Pb(110) contact to SnS monolayer / ML-r2SCAN+rVV10 / unrelaxed work of separation: 0.48 J/m²
IrTe2 contact to MoTe2 monolayer / ML-r2SCAN+rVV10 / unrelaxed work of separation: 0.35 J/m²
PdTe2 contact to WSi2N4 monolayer / ML-r2SCAN+rVV10 / unrelaxed work of separation: 0.27 J/m²
Hf(0001) contact to SnS monolayer / ML-r2SCAN+rVV10 / unrelaxed work of separation: 4.50 J/m²
TiN(100) contact to phosphorene monolayer / ML-r2SCAN+rVV10 / unrelaxed work of separation: 0.93 J/m²
VTe2 contact to HfSe2 monolayer / ML-r2SCAN+rVV10 / unrelaxed work of separation: 0.27 J/m²
monolayer SnSe2 on ZrSiTe / ML-r2SCAN+rVV10 / unrelaxed work of separation: 0.26 J/m²
Cd(0001) contact to MoSSe monolayer (S side down) / ML-r2SCAN+rVV10 / unrelaxed work of separation: 0.51 J/m²
monolayer phosphorene on Ti3C2Cl2 / ML-r2SCAN+rVV10 / unrelaxed work of separation: 0.26 J/m²
TaS2 contact to MoS2 monolayer / ML-r2SCAN+rVV10 / unrelaxed work of separation: 0.32 J/m²
monolayer HfS2 on ZrSiSe / ML-r2SCAN+rVV10 / unrelaxed work of separation: 0.25 J/m²
ZrSiS contact to MoSSe monolayer (Se side down) / ML-r2SCAN+rVV10 / unrelaxed work of separation: 0.30 J/m²
monolayer phosphorene on Al(110) / ML-r2SCAN+rVV10 / unrelaxed work of separation: 0.93 J/m²
Co(10-10) contact to antimonene monolayer / ML-r2SCAN+rVV10 / unrelaxed work of separation: 2.33 J/m²
Ru(10-10) contact to Bi2Te3 monolayer / ML-r2SCAN+rVV10 / unrelaxed work of separation: 3.34 J/m²
NiTe2 contact to WSSe monolayer (Se side down) / ML-r2SCAN+rVV10 / unrelaxed work of separation: 0.30 J/m²
monolayer WSe2 on HfTe2 / ML-r2SCAN+rVV10 / unrelaxed work of separation: 0.26 J/m²
Pd(111) contact to PtTe2 monolayer / ML-r2SCAN+rVV10 / unrelaxed work of separation: 1.93 J/m²
Ca2N contact to WSi2N4 monolayer / ML-r2SCAN+rVV10 / unrelaxed work of separation: 0.77 J/m²
monolayer WS2 on In(101) / ML-r2SCAN+rVV10 / unrelaxed work of separation: 0.40 J/m²
Re(10-10) contact to MoS2 monolayer / ML-r2SCAN+rVV10 / unrelaxed work of separation: 1.85 J/m²
AuIn2(111) contact to MoTe2 monolayer / ML-r2SCAN+rVV10 / unrelaxed work of separation: 0.46 J/m²
monolayer WSi2N4 on VTe2 / ML-r2SCAN+rVV10 / unrelaxed work of separation: 0.29 J/m²
Hf(0001) contact to Bi2Te3 monolayer / ML-r2SCAN+rVV10 / unrelaxed work of separation: 3.29 J/m²